Estimated by a model fitted to DFT

## IrGe(101)/ErSb(100) interface
ML-r2SCAN+rVV10 results
work of separation (WoS): 1.79 J m-2

## Fm-3m Ni(100) on Ia-3 Sc2O3(100)
ML-r2SCAN+rVV10 results
remark: this method failed a lab check: work of separation
work of separation (WoS): 1.44 J m-2

## ThN(100)/Ti₆Ge₅(010) interface
ML-r2SCAN+rVV10 results
work of separation (WoS): 2.21 J m-2

## K₂S(110)/Rb₂S(110) interface
ML-r2SCAN+rVV10 results
work of separation (WoS): 0.65 J m-2

## Rh(111)/CaCd₂As₂(101̄1) interface
ML-r2SCAN+rVV10 results
remark: this method failed a lab check: work of separation
work of separation (WoS): 2.1 J m-2

## Fm-3m Ir2P(100) on P-3m1 La2O3(0001)
ML-r2SCAN+rVV10 results
remark: this method failed a lab check: work of separation
work of separation (WoS): 1.56 J m-2

## Ir₄Si₅(001)/MoO₃(100) interface
ML-r2SCAN+rVV10 results
remark: this method failed a lab check: work of separation
work of separation (WoS): 1.97 J m-2

## FePt(100)/Ti₂O(101̄0) interface
ML-r2SCAN+rVV10 results
work of separation (WoS): 5.18 J m-2

## ScB₂(0001)/rhombohedral LaAlO₃(011̄2) interface
ML-r2SCAN+rVV10 results
remark: this method failed a lab check: work of separation
work of separation (WoS): 2.01 J m-2

## AlP(110)/CuAlS₂(110) interface
ML-r2SCAN+rVV10 results
work of separation (WoS): 1.86 J m-2